These calculated values have been blurred a little, so none is exact.

Question: For migration of the C_O–V_O pair in garnet YAG (neutral), what is the migration barrier (in all three dimensions) in approximate r²SCAN? Answer: 2.80 eV.
The predicted migration barrier (in all three dimensions) for Mn diffusing interstitially in rhombohedral lithium tantalate (+2 charge state, unpaired electrons: 5), using approximate HSE, is 2.3 eV.
If approximate r²SCAN is used for vanadium diffusing interstitially in fluorite-type calcium fluoride (+2 charge state, unpaired electrons: 3) (remark: r2SCAN's barrier changed by -0.35 eV from the smaller supercell to the larger, so it may not be converged in the cell's size), the resulting migration barrier (in all three dimensions) is about 2.29 eV.
As for Zr diffusing interstitially in β-gallium(III) oxide (+4 charge state) (remark: In r2SCAN a form with the displaced host atom further from the guest, or the host further rearranged, lies up to 0.2 eV below the lowest compact form), the migration barrier (along [0 1 0]) with approximate HSE comes out at 1.36 eV.
Approximate r²SCAN | Ta migration by the interstitial mechanism in InGaAs2 (P-4m2, ordered zinc-blende, charge +2, unpaired electrons: 1) (remark: The search reached its limit of time before it had tried every likely hop, so a lower path is likelier than usual) | migration barrier (within the (0 0 1) plane) | about 0.89 eV
